Values estimated by a neural network for possibly hypothetical materials (not simulated directly)

At the ML-DFT (r2SCAN) level, amorphous Co–Si (46 at.% Co and 54 at.% Si) (remark: a learned potential made the glass; the modulus is about 15% above a fully relaxed glass's) shows an elastic modulus of 188 GPa.